ML-r2SCAN+rVV10 with HSE06 band edges gives monolayer InSe on Rh(111) (remark: this method failed a lab check) an n-type SBH of 0.5 eV.
ML-r2SCAN+rVV10 with HSE06 band edges gives monolayer GaTe on CoSi2(110) (remark: this method failed a lab check) an n-type SBH of 0.6 eV.
ML-r2SCAN+rVV10 with HSE06 band edges gives GeSe monolayer contacted by Nb(100) (remark: this method failed a lab check) an n-type SBH of 1.0 eV.
ML-r2SCAN+rVV10 with HSE06 band edges predicts that MoTe2 monolayer contacted by Pd(100) (remark: this method failed a lab check) has an n-type SBH of 0.9 eV.
ML-r2SCAN+rVV10 with HSE06 band edges predicts that PtS2 monolayer contacted by VTe2 (remark: this method failed a lab check) has an n-type SBH of 0.7 eV.
ML-r2SCAN+rVV10 with HSE06 band edges gives MoS2 monolayer contacted by Sb(01-12) (remark: this method failed a lab check) an n-type SBH of 0.3 eV.
ML-r2SCAN+rVV10 with HSE06 band edges gives ZrNCl monolayer contacted by PtTe (remark: this method failed a lab check) an n-type SBH of 0.3 eV.
ML-r2SCAN+rVV10 with HSE06 band edges predicts that PdS2 monolayer contacted by As(0001) (remark: this method failed a lab check) has an n-type SBH of 0.5 eV.
ML-r2SCAN+rVV10 with HSE06 band edges gives HfSe2 monolayer contacted by Ta2Se (remark: this method failed a lab check) an n-type SBH of 0.2 eV.
ML-r2SCAN+rVV10 with HSE06 band edges gives PtS2 monolayer contacted by AuIn2(111) (remark: this method failed a lab check) an n-type SBH of 0.8 eV.
ML-r2SCAN+rVV10 with HSE06 band edges gives monolayer GaS on Ru(0001) (remark: this method failed a lab check) an n-type SBH of 0.8 eV.
ML-r2SCAN+rVV10 with HSE06 band edges predicts that antimonene monolayer contacted by Ga(010) (remark: this method failed a lab check) has an n-type SBH of 0.8 eV.
ML-r2SCAN+rVV10 with HSE06 band edges predicts that antimonene monolayer contacted by Mo(110) (remark: this method failed a lab check) has an n-type SBH of 0.8 eV.
ML-r2SCAN+rVV10 with HSE06 band edges gives α-In2Se3 monolayer (tetrahedral In down) contacted by Cu(100) (remark: this method failed a lab check) an n-type SBH of 0.2 eV.
ML-r2SCAN+rVV10 with HSE06 band edges gives MoSi2N4 monolayer contacted by Zn(10-10) (remark: this method failed a lab check) an n-type SBH of 0.6 eV.
ML-r2SCAN+rVV10 with HSE06 band edges gives monolayer MoTe2 on Ti2CCl2 (remark: this method failed a lab check) an n-type SBH of 1.0 eV.
ML-r2SCAN+rVV10 with HSE06 band edges predicts that BiOCl monolayer contacted by 1T-TaS2 (remark: this method failed a lab check) has an n-type SBH of 0.6 eV.
ML-r2SCAN+rVV10 with HSE06 band edges gives GaTe monolayer contacted by Cr(110) (remark: this method failed a lab check) an n-type SBH of 0.6 eV.
ML-r2SCAN+rVV10 with HSE06 band edges gives MoSe2 monolayer contacted by Ti(0001) (remark: this method failed a lab check) an n-type SBH of 0.8 eV.
ML-r2SCAN+rVV10 with HSE06 band edges gives PdSe2 monolayer contacted by NbSe2 (remark: this method failed a lab check) an n-type SBH of 1.7 eV.
ML-r2SCAN+rVV10 with HSE06 band edges gives TiS3 monolayer contacted by Ru(10-10) (remark: this method failed a lab check) an n-type SBH of 0.0 eV.
ML-r2SCAN+rVV10 with HSE06 band edges gives HfSe2 monolayer contacted by TiSe2 (remark: this method failed a lab check) an n-type SBH of 0.7 eV.
ML-r2SCAN+rVV10 with HSE06 band edges predicts that monolayer MoSe2 on 1T-TaSe2 (remark: this method failed a lab check) has an n-type SBH of 1.1 eV.
ML-r2SCAN+rVV10 with HSE06 band edges predicts that GeS monolayer contacted by Co(0001) (remark: this method failed a lab check) has an n-type SBH of 1.0 eV.